- In$_{3}$Ca$_{2}$As$_{2}$S$_{2}$ in R$\bar{3}$m, neutral $\mathrm{V_{S}}$ center, S-rich conditions: ML-r2SCAN+rVV10 formation energy 4.77 eV
- Ca2(O2)F2 in R3, (02-21) surface: ML-r2SCAN E$_{surf}$ 0.72 J m-2
- Ca$_{3}$Ag$_{2}$Ga$_{4}$ in C2/m: ML-r2SCAN bulk modulus B 53 GPa
- Rh2P on AlN(0001): ML-r2SCAN with HSE06 band edges (remark: this method failed a lab check) barrier height Φ$_{Bn}$ 2.23 eV
- Ir (001) on Nb-terminated Nb$_{2}$AlC (0001) (211 MAX type): ML-r2SCAN+rVV10 (remark: this method failed a lab check) work of interfacial separation per unit area 6.59 J m-2
- BaGeAs2F14 in Pnma, (011) surface: ML-r2SCAN+rVV10 VBM depth below vacuum 9.05 eV
- Ta$_{4}$GeTe in P4/nmm: ML-r2SCAN+rVV10 bulk modulus B 85 GPa
- ZrSc$_{9}$B$_{2}$C$_{8}$ in P2/m: ML-r2SCAN mean linear CTE at 300 K 6.6 ppm/°C